Approximate values from a learned model (not calculations)

compound  space group  case  method  remark  result
Ga₁₄In₂₁Te₁₅As₂₅  P2₁/c  -  ML-r²SCAN+rVV10  -  estimated band gap 0.45 eV
SiO₂/HfO₂ (amorphous, oxide dipole layer with Sr/Hg = 75/25)  -  -  ML-r²SCAN  a learned potential made the glass; this method failed a lab check; the HfO2 is largely crystalline  threshold voltage shift -1.199 V
HgTc₃K₂Cl₃F₁₃  P2₁2₁2₁  -  ML-r²SCAN  -  electronic part of the relative permittivity at the r²SCAN level 2.81
SrKPO₄(111)  Pnma  -  ML-r²SCAN  -  ionization potential 4.66 eV
GaCaGe₃(102)  P2₁/m  -  ML-r²SCAN  -  specific surface energy 0.69 J m⁻²
beta-Co  -  Ag as a dilute alloying solute  ML-r²SCAN  -  enthalpy of dissolution of the solute from its elemental form 1.72 eV
AlAs/In₀.₃₁₂₅Al₀.₆₂₅Ga₀.₀₆₂₅As₀.₉₃₇₅P₀.₀₆₂₅ heterostructure, coherently strained to (001)-oriented GaSb  -  -  ML-HSE06 + spin-orbit coupling  this method failed a lab check  conduction band lineup (In₀.₃₁₂₅Al₀.₆₂₅Ga₀.₀₆₂₅As₀.₉₃₇₅P₀.₀₆₂₅ measured from AlAs) 0.02 eV
I4̄ Hg₂GeSe₄ (001) deposited on Fd3̄m C (111)  -  -  ML-r²SCAN+rVV10  this method failed a lab check  work of interfacial separation 1.76 J m⁻²